ML-HSE06 + SOC gives the AlAs₁₋ₓSbₓ (x = 0.25)/InP heterojunction, coherently strained to (001)-oriented InP (remark: this method failed a lab check) a barrier height for electrons going from AlAs₀.₇₅Sb₀.₂₅ to InP of -0.43 eV.
ML-r2SCAN+rVV10 predicts that monolayer MoSi2N4 on Sn(101) has a work of adhesion W_adh for rigid separation of 0.29 J m⁻².